Co3Pd (Pm-3m) | ML-DFT (r2SCAN) | intrinsic resistivity at 300 K: 3.21 μΩ·cm
LaScTiCu (F-43m) | ML-DFT (r2SCAN) | ΔHf: 0.09 eV per atom
1L WS2 contacted by CoSi2(111) | ML-r2SCAN+rVV10 | Wad (unrelaxed): 0.36 J/m2
(001) SbRbO3 surface (Pnma) | ML-DFT (r2SCAN) | ionization energy: 5.26 eV